Calculated results with some random noise added

1. wurtzite AlN (P63mc), Ti on Al's site next to Y on Al's site: approximate DFT-HSE06 pair binding energy (energy cost of separating the pair) for (Ti(Al)-Y(Al))[-1] from Ti(Al)[-1] + Y(Al)[0] 0.26 eV
2. ZrSiO4 (zirconium silicate) (I4_1/amd), (Al(Si)–N(O)) defect complex: approximate DFT-HSE06 pair binding energy (energy cost of separating the pair) for Fermi level at the host's own trapped electron's level -0.87 eV
3. 4H-silicon carbide, (B(C)–N(C)) defect complex: approximate DFT-HSE06 pair binding energy (energy cost of separating the pair) for EF = Ev + Eg/2 0.07 eV
4. ZnSe (zinc selenide), (In(Zn)–N(Se)) defect complex: approximate DFT-HSE06 pair binding energy (energy cost of separating the pair) for EF = Ev + Eg/2 0.62 eV
5. InP (indium phosphide), (Mg(In)–V(P)) defect complex: approximate DFT-HSE06 pair binding energy (energy cost of separating the pair) for n-type limit, EF = Ec 0.07 eV
6. HfZrO4 (HZO) (Pc), (La(Hf)–Y(Hf)) defect complex, ordered alloy: approximate DFT-HSE06 (remark: the host may rearrange around La_Hf–Y_Hf(+1); the host may rearrange around La_Hf(+1)) pair binding energy (energy cost of separating the pair) for (La(Hf)-Y(Hf))[+1] from La(Hf)[+1] + Y(Hf)[0] 0.72 eV
7. α-quartz SiO2 (P3221), C on Si's site next to Sn on Si's site: approximate DFT-HSE06 (remark: the host may rearrange around C_Si–Sn_Si(-1)) pair binding energy (energy cost of separating the pair) for (C(Si)-Sn(Si))[-1] from C(Si)[0] + Sn(Si)[-1] 1.27 eV
8. hexagonal boron nitride, (C(N)–Si(B)) defect complex: approximate DFT-HSE06 pair binding energy (energy cost of separating the pair) for (C(N)-Si(B))[+1] from C(N)[0] + Si(B)[+1] 0.1 eV